Surrogate-model predictions

Compound & Theory & Remark & Work of separation [J/m2] \\
\hline
I41md NbP(101) on P4bm Ba2TiSi2O8(110) & ML-estimated r2SCAN+rVV10 & this method failed a lab check: work of separation & 1.62 \\
hexagonal HfB2(0001) covered by tetragonal NbPd3(112) & ML-estimated r2SCAN+rVV10 & - & 5.05 \\
P63/mmc MgMoN2(10-10) on P63/mmc LiNbO2(0001) & ML-estimated r2SCAN+rVV10 & - & 1.07 \\
cubic HfO2(111) covered by vacancy-ordered double perovskite Cs2ZrCl6(111) & ML-estimated r2SCAN+rVV10 & - & 0.37 \\
cubic LaPd3(111) covered by 413 MAX phase AlTi4N3(0001) & ML-estimated r2SCAN+rVV10 & - & 3.78 \\
chalcopyrite MgGeP2(100) covered by hexagonal Ti(0001) & ML-estimated r2SCAN+rVV10 & this method failed a lab check: work of separation & 3.37 \\
cubic GaAs(110) covered by orthorhombic PtGe(001) & ML-estimated r2SCAN+rVV10 & this method failed a lab check: work of separation & 1.12 \\
cubic Nb3Ge(110) covered by fcc Pt(100) & ML-estimated r2SCAN+rVV10 & - & 6.09 \\
orthorhombic FeB(110) covered by fcc Cu(100) & ML-estimated r2SCAN+rVV10 & - & 3 \\
trigonal Sc2C(10-10) covered by hexagonal LaCu2(0001) & ML-estimated r2SCAN+rVV10 & - & 2.56 \\
Ni(001) on Sn-ended Zr2SnC(0001) (211 MAX structure) & ML-estimated r2SCAN+rVV10 & this method has passed no lab check, and failed one on pairs that react & 3.73 \\
R3c BiAlO3(11-20) on F-43m YNiSb(110) & ML-estimated r2SCAN+rVV10 & - & 2.21 \\